Surrogate-model predictions

Within surrogate HSE06, a nearest-neighbor pair of an extra, interstitial N atom and substitutional F on the O sublattice in HfO2 (Pca21) (remark: shallow levels aren't counted) is found to have a +4/+3 level below the conduction band minimum of 5.01 eV.
The nearest-neighbour configuration of the Nb-on-La substitution and the Mg_La substitutional defect in hexagonal La2O3 (P-3m1) was studied in estimated HSE06 (remark: shallow levels aren't counted), where its transition level below conduction band (-1/-2) equals 0.26 eV.
Within surrogate HSE06, a complex of an extra, interstitial N atom and interstitial O in β-Ga2O3 (C2/m) (remark: shallow levels aren't counted) is found to have a depth of the +2/+1 level below the CBM of 3 eV.
Within estimated HSE06, a complex of an extra Cr atom between lattice sites and one In atom in place of a host Al atom at nearest-neighbour separation in wurtzite AlN (remark: shallow levels aren't counted) is found to have a CBM-referenced depth of ε(+2/+1) of 3.7 eV.